# Predictions of a model fitted to DFT for known or invented materials

formula, symmetry, case, method, remark, result
scandium manganese iron nitride ScMnFe15N3, "R-3m, rhombohedral", -, ML-r2SCAN meta-GGA, -, formation energy -0.2 eV per atom
CoSi2(111)/single-layer α-In2Se3 (octahedral In down) junction, -, -, ML-r2SCAN+rVV10 with HSE06 band edges, this method failed a lab check, electron barrier -0.4 eV
Dy6MoO12, R-3, (3-2-12) surface, ML-r2SCAN meta-GGA, -, surface energy 1.1 J/m²
Tm2Si9B36C, Cm, (11-1) surface, ML-r2SCAN meta-GGA, 4f levels left out, ionization potential 4.7 eV